Machine-learning estimates, not calculations

According to ML-estimated r²SCAN+rVV10, I4/mmm NbPd3(001) on Fddd TiSi2(111) has a work of separation of 3.77 J/m².

At the ML-estimated r²SCAN+rVV10 level, TmN(100)/CsHgF3(100) shows a work of separation of 2.32 J/m².

At the ML-estimated r²SCAN+rVV10 level, the V-terminated V3Si(111)–TiN(001) interface (remark: this method has passed no lab check, and failed one on pairs that react) shows a work of separation of 2.99 J/m².

At the ML-estimated r²SCAN+rVV10 level, NiSi2(111)/YB2(10-11) shows a work of separation of 2.28 J/m².

At the ML-estimated r²SCAN+rVV10 level, Pt2B(0001)/Gd2BiO2(101) shows a work of separation of 1.99 J/m².

According to ML-estimated r²SCAN+rVV10, MoP(10-10)/cubic GeTe(100) (remark: this method failed a lab check: work of separation) has a work of separation of 1.09 J/m².

According to ML-estimated r²SCAN+rVV10, SrWO4(001)/CaMoO4(001) has a work of separation of 1.4 J/m².

At the ML-estimated r²SCAN+rVV10 level, Rh2O3(100)/ZnSnF6(01-12) shows a work of separation of 0.94 J/m².